crystal, functional, remark, predicted band gap energy by the Tauc method [eV]
amorphous germanium phosphorus titanium oxide (Ge₀.₈₈P₀.₀₇Ti₀.₀₅O₂.₀₃₅), ML-r2SCAN with HSE06's shift, a learned potential made the glass; this method failed a lab check, 5.01
amorphous yttrium zirconium oxide (Zr/(Y+Zr) = 0.43), ML-r2SCAN with HSE06's shift, a learned potential made the glass; this method failed a lab check, 5.26
amorphous P69Bi19Si12 oxide, ML-r2SCAN with HSE06's shift, a learned potential made the glass; this method failed a lab check, 5.34
"amorphous boron calcium silicon aluminum oxide (Ca/(B+Ca+Si+Al) = 0.28, Si/(B+Ca+Si+Al) = 0.17, Al/(B+Ca+Si+Al) = 0.12)", ML-r2SCAN with HSE06's shift, a learned potential made the glass; this method failed a lab check, 6.79
"a-Se-As (18 at.% As, balance Se)", ML-r2SCAN with HSE06's shift, a learned potential made the glass; this method failed a lab check, 1.49
amorphous lanthanum magnesium hafnium oxide (La₀.₇₆Mg₀.₁₅Hf₀.₀₉O₁.₄₇), ML-r2SCAN with HSE06's shift, a learned potential made the glass; this method failed a lab check, 5.00
amorphous titanium lanthanum zirconium oxide (Ti₀.₇₉La₀.₁₂Zr₀.₀₉O₁.₉₄), ML-r2SCAN with HSE06's shift, a learned potential made the glass; this method failed a lab check, 4.13
"a-Se-Si-Ge (12 at.% Si and 11 at.% Ge, balance Se)", ML-r2SCAN with HSE06's shift, a learned potential made the glass; this method failed a lab check, 1.75
a-Si-Zr-O (cation ratio Si:Zr = 65:35), ML-r2SCAN with HSE06's shift, a learned potential made the glass; this method failed a lab check, 5.80
"amorphous niobium yttrium hafnium zirconium oxide (Y/(Nb+Y+Hf+Zr) = 0.33, Hf/(Nb+Y+Hf+Zr) = 0.28, Zr/(Nb+Y+Hf+Zr) = 0.05)", ML-r2SCAN with HSE06's shift, a learned potential made the glass; this method failed a lab check, 4.47
"a-SiAlSrON (14.9 at.% Si, 13.7 at.% Al, 12.9 at.% Sr, 49.2 at.% O and 9.4 at.% N)", ML-r2SCAN with HSE06's shift, a learned potential made the glass; this method failed a lab check, 5.07
amorphous Ti65Ta21Ba10Nb4 oxide, ML-r2SCAN with HSE06's shift, a learned potential made the glass; this method failed a lab check, 4.17
"a-Te-As-Ge-S (22 at.% As, 14 at.% Ge and 6 at.% S, balance Te)", ML-r2SCAN with HSE06's shift, a learned potential made the glass; this method failed a lab check, 0.72
amorphous Ti34Y29Mg19Zr18 oxide, ML-r2SCAN with HSE06's shift, a learned potential made the glass; this method failed a lab check, 4.48
"a-LaAlSiCaON (17 at.% La, 16.2 at.% Al, 5.4 at.% Si, 2.9 at.% Ca, 48.6 at.% O and 9.9 at.% N)", ML-r2SCAN with HSE06's shift, a learned potential made the glass; this method failed a lab check, 4.37
"a-Se-Ga-Te (35 at.% Ga and 17 at.% Te, balance Se)", ML-r2SCAN with HSE06's shift, a learned potential made the glass; this method failed a lab check, 1.25
"amorphous hafnium germanium yttrium titanium oxide (Ge/(Hf+Ge+Y+Ti) = 0.26, Y/(Hf+Ge+Y+Ti) = 0.1, Ti/(Hf+Ge+Y+Ti) = 0.05)", ML-r2SCAN with HSE06's shift, a learned potential made the glass; this method failed a lab check, 4.74
"amorphous silicon tantalum zinc oxide (Ta/(Si+Ta+Zn) = 0.33, Zn/(Si+Ta+Zn) = 0.05)", ML-r2SCAN with HSE06's shift, a learned potential made the glass; this method failed a lab check, 5.23
amorphous zirconium bismuth oxide (Bi/(Zr+Bi) = 0.32), ML-r2SCAN with HSE06's shift, a learned potential made the glass; this method failed a lab check, 3.88
"a-Sb-Se-Te-In (22 at.% Se, 20 at.% Te and 14 at.% In, balance Sb)", ML-r2SCAN with HSE06's shift, a learned potential made the glass; this method failed a lab check, 0.43
amorphous Ta73Hf19Y8 oxide, ML-r2SCAN with HSE06's shift, a learned potential made the glass; this method failed a lab check, 4.75
"a-HfAlON (28.2 at.% Hf, 8 at.% Al, 54.9 at.% O and 8.9 at.% N)", ML-r2SCAN with HSE06's shift, a learned potential made the glass; this method failed a lab check, 4.30
amorphous hafnium magnesium silicon oxide (Hf₀.₈₄Mg₀.₁Si₀.₀₆O₁.₉), ML-r2SCAN with HSE06's shift, a learned potential made the glass; this method failed a lab check, 5.58
"amorphous aluminum magnesium hafnium oxide (Mg/(Al+Mg+Hf) = 0.33, Hf/(Al+Mg+Hf) = 0.31)", ML-r2SCAN with HSE06's shift, a learned potential made the glass; this method failed a lab check, 5.69